A fitted model's guesses (not first-principles results):

compound & symmetry & functional & remark & predicted band gap E$_g$ [eV] \\
\hline
Pd(HPO$_4$)$_2$ & I4$_1$cd & ML-DFT-HSE06 & - & 3.03 \\
DyNiSi2 & Cmcm & ML-DFT-HSE06 & 4f levels left out & 0.00 \\
Y$_3$VSi$_2$Bi$_4$P$_{10}$ & P2$_1$/m & ML-DFT-HSE06 & - & 0.00 \\
Ga$_5$AgGe$_{11}$S$_{22}$ & Amm2 & ML-GW (G₀W₀@HSE06) & - & 2.32 \\
LaLuCu$_6$S$_6$ & R$\bar{3}$ & ML-DFT-HSE06 & - & 2.33 \\
Hg$_2$TiZrO$_6$ & R3 & ML-DFT-HSE06 & - & 2.84 \\
Pr3OsO7 & Cmcm & ML-DFT-HSE06 & 4f levels left out & 2.37 \\
Cd(ScO3)2·4H2O & Fdd2 & ML-DFT-HSE06 & - & 5.34 \\
Rb$_2$RhNaTe$_4$ & P2/m & ML-DFT-HSE06 & - & 0.77 \\
SiGe$_2$Se$_6$ & I$\bar{4}$3m & ML-DFT-HSE06 & - & 2.41 \\
NaUI$_4$Au$_2$ & C2 & ML-DFT-HSE06 & - & 1.95 \\
ZnMn$_4$Te$_5$ & I$\bar{4}$m2 & ML-DFT-HSE06 & - & 2.64 \\
Sr9Mn8Mo3Pt9N6 & Cmmm & ML-DFT-HSE06 & - & 0.00 \\
La2AuGaNi5 & Cmc21 & ML-DFT-HSE06 & - & 0.00 \\
Ba$_2$PdZn$_4$Ge$_3$ & R3m & ML-DFT-HSE06 & - & 0.00 \\
AlNdO$_3$ & Pcca & ML-DFT-HSE06 & 4f levels left out & 5.51 \\